C₁₆H₁₇N₃O₄ (P-1, no. 2); ML-DFT-HSE06; predicted band gap 3.14 eV
Ta₂Nb₃V₂As₃O₂₅ (C2/c, no. 15); ML-DD-RSH-CAM with spin-orbit coupling; predicted band gap 4.99 eV